ML estimates for known or invented materials:

a-HfSiO$_4$–crystalline Zr$_3$HfN$_4$ interface
functional: ML-r²SCAN
remark: a learned potential made the glass; this method failed a lab check
effective work function: 3.90 eV

a-ZrO$_2$–largely disordered Cr$_3$Zr interface, interfacial oxygen 2 nm⁻²
functional: ML-r²SCAN
remark: a learned potential made the glass; this method failed a lab check
effective work function: 3.63 eV

a-HfSiO$_4$–V$_3$Si interface
functional: ML-r²SCAN
remark: a learned potential made the glass; this method failed a lab check
effective work function: 4.16 eV

a-HfO$_2$–HfTl interface
functional: ML-r²SCAN
remark: a learned potential made the glass; this method failed a lab check
effective work function: 3.60 eV

Tl3In on amorphous ZrO2
functional: ML-r²SCAN
remark: a learned potential made the glass; this method failed a lab check
effective work function: 3.90 eV

LuZr on amorphous HfO2
functional: ML-r²SCAN
remark: a learned potential made the glass; this method failed a lab check
effective work function: 3.34 eV

a-ZrO$_2$–crystalline Hf$_3$PtN$_4$ interface, interfacial oxygen 7 nm⁻²
functional: ML-r²SCAN
remark: a learned potential made the glass; this method failed a lab check
effective work function: 4.48 eV

a-SiO$_2$–FeGa interface
functional: ML-r²SCAN
remark: a learned potential made the glass; this method failed a lab check
effective work function: 4.26 eV

Co3La on amorphous HfO2 with 4.5 O/nm² between them
functional: ML-r²SCAN
remark: a learned potential made the glass; this method failed a lab check
effective work function: 3.62 eV

a-Al$_2$O$_3$–Ni$_3$Mn interface
functional: ML-r²SCAN
remark: a learned potential made the glass; this method failed a lab check
effective work function: 4.42 eV

a-HfO$_2$–crystalline HfLu interface
functional: ML-r²SCAN
remark: a learned potential made the glass; this method failed a lab check
effective work function: 3.41 eV

a-HfO$_2$–crystalline AlNbC$_2$ interface
functional: ML-r²SCAN
remark: a learned potential made the glass; this method failed a lab check
effective work function: 3.74 eV

Re3Zn on amorphous SiO2
functional: ML-r²SCAN
remark: a learned potential made the glass; this method failed a lab check
effective work function: 4.05 eV

crystalline Ti3ZrC4 on amorphous Al2O3
functional: ML-r²SCAN
remark: a learned potential made the glass; this method failed a lab check
effective work function: 4.61 eV

crystalline Nb3Ti on amorphous HfSiO4 with 2 O/nm² between them
functional: ML-r²SCAN
remark: a learned potential made the glass; this method failed a lab check
effective work function: 4.05 eV

a-HfO$_2$–crystalline Pd$_3$Ta interface
functional: ML-r²SCAN
remark: a learned potential made the glass; this method failed a lab check
effective work function: 4.34 eV

Ir3Cd on amorphous ZrO2
functional: ML-r²SCAN
remark: a learned potential made the glass; this method failed a lab check
effective work function: 4.29 eV

largely disordered Rh3Y on amorphous ZrO2 with 7 O/nm² between them
functional: ML-r²SCAN
remark: a learned potential made the glass; this method failed a lab check
effective work function: 4.74 eV

crystalline V3Cd on amorphous ZrO2 with 2 O/nm² between them
functional: ML-r²SCAN
remark: a learned potential made the glass; this method failed a lab check
effective work function: 3.70 eV

a-Al$_2$O$_3$–AuOs interface, interfacial oxygen 4.5 nm⁻²
functional: ML-r²SCAN
remark: a learned potential made the glass; this method failed a lab check
effective work function: 5.77 eV

a-ZrO$_2$–Ir$_3$Re interface
functional: ML-r²SCAN
remark: a learned potential made the glass; this method failed a lab check
effective work function: 4.70 eV

a-Al$_2$O$_3$–Au$_3$Ti interface, interfacial oxygen 2 nm⁻²
functional: ML-r²SCAN
remark: a learned potential made the glass; this method failed a lab check
effective work function: 4.67 eV

crystalline WZrC2 on amorphous Al2O3
functional: ML-r²SCAN
remark: a learned potential made the glass; this method failed a lab check
effective work function: 3.86 eV

BiBa on amorphous Al2O3 with 7 O/nm² between them
functional: ML-r²SCAN
remark: a learned potential made the glass; this method failed a lab check
effective work function: 4.13 eV